Estimates for ideal, clean interfaces

Formula & Theory & Remark & Work of separation [J/m²] \\
\hline
Fm-3m ScB12(100) on Fm-3m K2O(111) & ML-estimated r2SCAN+rVV10 & this method failed a lab check: work of separation & 0.75 \\
tetragonal MnAl(001) grown on tetragonal Mo$_{3}$B$_{2}$(110) & ML-estimated r2SCAN+rVV10 & - & 5.08 \\